cubic spinel ZnAl2S4, Yb-on-Al substitution (Yb_Al), Δμ at the growth limit of lowest defect ΔHf; ML-r2SCAN with HSE06 band edges (remark: further charges may be stable); formation energy with Fermi level in mid gap 1.31 eV
ZnMg3Te4 (space group P-4m2), Mg on Zn's site, in the growth that favours it most; ML-r2SCAN+rVV10 with HSE06 band edges (remark: further charges may be stable); formation energy with Fermi level in mid gap -0.08 eV